# A fitted model's guesses for possibly hypothetical materials (not first-principles results)

1. Al4InSb5 (space group Imm2, orthorhombic), Cr_Sb: ML-HSE06 hybrid DFT (remark: further charges may be stable) E_CBM - E(0/-) 1.14 eV
2. LiW2O4I2Br3 (space group P-1), C on O's site: ML-r²SCAN with HSE06 band edges (remark: further charges may be stable) E_CBM - E(0/-) 0.65 eV
3. InP (space group F-43m), P on In's site: ML-r²SCAN with HSE06 band edges (remark: further charges may be stable) E_CBM - E(0/-) 0.01 eV
4. SnZrO4 (space group Cmmm, orthorhombic), Mn_Zr: ML-HSE06 hybrid DFT (remark: further charges may be stable) E_CBM - E(0/-) 1.66 eV
5. GaIn7P8 (space group F-43m, cubic), Co_Ga: ML-r²SCAN+rVV10 with HSE06 band edges (remark: further charges may be stable) E_CBM - E(0/-) 1.20 eV
6. TaBiCa2O6 (space group P1, triclinic), Mg_Ta: ML-r²SCAN with HSE06 band edges (remark: further charges may be stable) E_CBM - E(0/-) 3.49 eV
7. TaAlO4 (space group C2/m, monoclinic), Ta_i: ML-HSE06 hybrid DFT (remark: further charges may be stable) E_CBM - E(0/-) 0.73 eV
8. AuAlTe2 (space group Ibam), interstitial H: ML-DD-RSH-CAM (remark: further charges may be stable) E_CBM - E(0/-) 0.37 eV
9. Zn4KAs2P (space group R-3m, rhombohedral), Si_P: ML-HSE06 hybrid DFT (remark: further charges may be stable) E_CBM - E(0/-) 0.91 eV
10. SbI3 (space group R-3, rhombohedral), C_Sb: ML-HSE06 hybrid DFT (remark: further charges may be stable) E_CBM - E(0/-) 1.77 eV
11. BeCu2SiSe4 (space group I-42m, tetragonal), Ga_Se: ML-DD-RSH-CAM (remark: further charges may be stable) E_CBM - E(0/-) 0.92 eV
12. Au3ScN4 (space group Cm, monoclinic), N_i: ML-r²SCAN with HSE06 band edges (remark: further charges may be stable) E_CBM - E(0/-) 0.52 eV
13. In2AsP (space group R3m, rhombohedral), Ga_In: ML-HSE06 hybrid DFT (remark: further charges may be stable) E_CBM - E(0/-) 0.01 eV
14. Al2Cu2SSe3 (space group C2, monoclinic), F_Se: ML-HSE06 hybrid DFT (remark: further charges may be stable) E_CBM - E(0/-) 0.63 eV
15. ZnBeO2 (space group Pna21, orthorhombic), V_Zn: ML-HSE06 hybrid DFT (remark: further charges may be stable) E_CBM - E(0/-) 3.74 eV
16. Rh2Ge3S3 (space group R-3m), P on S's site: ML-HSE06 hybrid DFT (remark: further charges may be stable) E_CBM - E(0/-) 1.10 eV
17. P4ON6 (space group Pnnm), Br on O's site: ML-HSE06 hybrid DFT (remark: further charges may be stable) E_CBM - E(0/-) 3.12 eV
18. In2Zn4Ge3SeS8 (space group I-42d, tetragonal), Se_In: ML-DD-RSH-CAM (remark: further charges may be stable) E_CBM - E(0/-) 1.24 eV
19. BiSb7Te12 (space group C2/m, monoclinic), C_Sb: ML-DD-RSH-CAM (remark: further charges may be stable) E_CBM - E(0/-) 0.39 eV
20. Rb4U2P6S18 (space group P-1, triclinic), V_U: ML-HSE06 hybrid DFT (remark: further charges may be stable) E_CBM - E(0/-) 1.60 eV
21. GeS2 (space group P42/nmc), N on S's site: ML-r²SCAN+rVV10 with HSE06 band edges (remark: further charges may be stable) E_CBM - E(0/-) 1.13 eV
22. AlGaN2 (space group P3m1, trigonal), C_N: ML-HSE06 hybrid DFT (remark: further charges may be stable) E_CBM - E(0/-) 2.95 eV
23. GaBaF5 (space group P212121, orthorhombic), O_F: ML-HSE06 hybrid DFT (remark: further charges may be stable) E_CBM - E(0/-) 4.94 eV
24. GaN (space group P63mc, hexagonal), Li_Ga: ML-HSE06 hybrid DFT (remark: further charges may be stable) E_CBM - E(0/-) 2.62 eV